Surrogate-model predictions

Q: What does estimated r2SCAN+rVV10 give for Im-3m Nb(110) on R-3m RbLuSe2(0001) (remark: this method failed a lab check: work of separation)?
A: The work of separation per unit area is 0.28 J/m².